At the ML-r2SCAN+rVV10 with HSE06 band edges level, the La(001)/rock salt-type SrO(001) interface shows an electron barrier of 0.60 eV.
At the ML-r²SCAN level, Sr3Ce15Y3S22 (P1) shows a plasma frequency of 2.15 eV.